Estimates for ideal, clean interfaces

Compound	Method	Remark	Result
NbN(10-12) [P-6m2]/Ba3In2O6(001) [I4/mmm] junction	ML-estimated r2SCAN+rVV10	this method failed a lab check: work of separation	ideal work of separation (W_sep) 2.36 J/m²
Ni3Se2(10-11) [R32]/Ir4Si5(001) [P21/m] junction	ML-estimated r2SCAN+rVV10	-	ideal work of separation (W_sep) 1.94 J/m²
C(0001) [P63/mmc]/MgSiN2(100) [Pna21] junction	ML-estimated r2SCAN+rVV10	this method failed a lab check: work of separation	ideal work of separation (W_sep) 0.45 J/m²
Cu3Au(111) on B-ended TiB2(0001) (aluminium diboride structure)	ML-estimated r2SCAN+rVV10	this method has passed no lab check, and failed one on pairs that react	separation work 3.63 J/m²
ZnGeO3(0001) [R-3]/BN(111)B [F-43m] junction	ML-estimated r2SCAN+rVV10	-	ideal work of separation (W_sep) 2.44 J/m²
FePt(101) [P4/mmm]/SrSn(001) [Cmcm] junction	ML-estimated r2SCAN+rVV10	-	ideal work of separation (W_sep) 2.02 J/m²
TiRu(100) [Pm-3m]/Tl2PtCl6(100) [Fm-3m] junction	ML-estimated r2SCAN+rVV10	this method failed a lab check: work of separation	ideal work of separation (W_sep) 2.65 J/m²
V2AlC(0001) [P63/mmc]/RbLaS2(0001) [R-3m] junction	ML-estimated r2SCAN+rVV10	this method failed a lab check: work of separation	ideal work of separation (W_sep) 0.38 J/m²
Tc(0001) [P63/mmc]/CuGaS2(103) [I-42d] junction	ML-estimated r2SCAN+rVV10	this method failed a lab check: work of separation	ideal work of separation (W_sep) 2.45 J/m²
TiC(100) [Fm-3m]/Gd2BiO2(101) [I4/mmm] junction	ML-estimated r2SCAN+rVV10	-	ideal work of separation (W_sep) 1.69 J/m²
P42/mnm RuO2(100) on P212121 Ag2GeO3(011)	ML-estimated r2SCAN+rVV10	this method failed a lab check: work of separation	ideal work of separation (W_sep) 1.6 J/m²
P63/mmc Dy(0001) on P-3m1 CaZn2As2(0001)	ML-estimated r2SCAN+rVV10	this method failed a lab check: work of separation	ideal work of separation (W_sep) 2.1 J/m²
rutile-type RuO2(110)/Au(001) interface	ML-estimated r2SCAN+rVV10	this method has passed no lab check, and failed one on pairs that react	separation work 1.35 J/m²
SrCeN2(10-14) [R-3m]/Y3TaO7(100) [C2221] junction	ML-estimated r2SCAN+rVV10	-	ideal work of separation (W_sep) 1.44 J/m²
TaGe2(0001) [P6222]/Er2O2Se(0001) [P-3m1] junction	ML-estimated r2SCAN+rVV10	this method failed a lab check: work of separation	ideal work of separation (W_sep) 1.41 J/m²
Ni2Ge(100) [Pnma]/Y3TaO7(010) [C2221] junction	ML-estimated r2SCAN+rVV10	this method failed a lab check: work of separation	ideal work of separation (W_sep) 1.29 J/m²
Y2BiO2(001) [I4/mmm]/MgAl2Se4(0001) [R-3m] junction	ML-estimated r2SCAN+rVV10	this method failed a lab check: work of separation	ideal work of separation (W_sep) 0.89 J/m²
Nb3Pt(111) [Pm-3n]/Cr5B3(112) [I4/mcm] junction	ML-estimated r2SCAN+rVV10	-	ideal work of separation (W_sep) 5.17 J/m²
BaAg2(011) [Imma]/GaN(10-10) [P63mc] junction	ML-estimated r2SCAN+rVV10	this method failed a lab check: work of separation	ideal work of separation (W_sep) 1.28 J/m²
NiGe(101) [Pnma]/NbRu(111) [P4/mmm] junction	ML-estimated r2SCAN+rVV10	-	ideal work of separation (W_sep) 4.05 J/m²
Ir2P(110) [Fm-3m]/Ru(10-11) [P63/mmc] junction	ML-estimated r2SCAN+rVV10	-	ideal work of separation (W_sep) 4.74 J/m²
rock salt-type NbC(110)/Pd(001) interface	ML-estimated r2SCAN+rVV10	this method has passed no lab check, and failed one on pairs that react	separation work 4.11 J/m²
Cmcm ZrGe2(010) on I4/mmm Ba2ZrO4(001)	ML-estimated r2SCAN+rVV10	this method failed a lab check: work of separation	ideal work of separation (W_sep) 0.89 J/m²
PdCoO2(0001) [R-3m]/BaZnO2(0001) [P3121] junction	ML-estimated r2SCAN+rVV10	this method failed a lab check: work of separation	ideal work of separation (W_sep) 1.27 J/m²
TiSi(110) [Pnma]/TaP(001) [I41md] junction	ML-estimated r2SCAN+rVV10	-	ideal work of separation (W_sep) 3.79 J/m²
Fm-3m Co2MnSn(111) on P6/mmm HfB2(0001)	ML-estimated r2SCAN+rVV10	-	ideal work of separation (W_sep) 5.01 J/m²
NaRhO2(0001) [R-3m]/K3Sb(10-10) [P63/mmc] junction	ML-estimated r2SCAN+rVV10	-	ideal work of separation (W_sep) 1 J/m²
ScAl3(110) [Pm-3m]/MgMoN2(10-12) [P63/mmc] junction	ML-estimated r2SCAN+rVV10	this method failed a lab check: work of separation	ideal work of separation (W_sep) 3.19 J/m²
Fm-3m ZrN(100) on I4/mmm Na4OI2(001)	ML-estimated r2SCAN+rVV10	this method failed a lab check: work of separation	ideal work of separation (W_sep) 0.47 J/m²
PdTe2(0001) [P-3m1]/BAs(111)A [F-43m] junction	ML-estimated r2SCAN+rVV10	this method failed a lab check: work of separation	ideal work of separation (W_sep) 0.46 J/m²
La(001) on Ti-ended Ti2SC(0001) (211 MAX structure)	ML-estimated r2SCAN+rVV10	this method has passed no lab check, and failed one on pairs that react	separation work 2.38 J/m²
YSi(111) [Cmcm]/PtSn(10-10) [P63/mmc] junction	ML-estimated r2SCAN+rVV10	-	ideal work of separation (W_sep) 1.7 J/m²